Surrogate-model predictions

film of ThOTe(001) on PbF4(001)
functional: ML-predicted r2SCAN+rVV10
work of separation: 1.6 J/m²

Ca(001) on PdSi(111) (MnP structure)
functional: ML-predicted r2SCAN+rVV10
remark: this method has passed no lab check, and failed one on pairs that react
work of separation: 2.2 J/m²

film of SnSb2Te4(0001) on CeO2(110)
functional: ML-predicted r2SCAN+rVV10
work of separation: 0.4 J/m²

film of ZrSi2(001) on rhombohedral Ga2O3(01-12)
functional: ML-predicted r2SCAN+rVV10
remark: this method failed a lab check: work of separation
work of separation: 2 J/m²